# Machine-learning estimates for possibly hypothetical materials (not first-principles results)

[ML-HSE06 hybrid DFT] ZnTe [P63mc], Cl on Te's site (remark: further charges may be stable): donor level (+/0) above Ev = 2.03 eV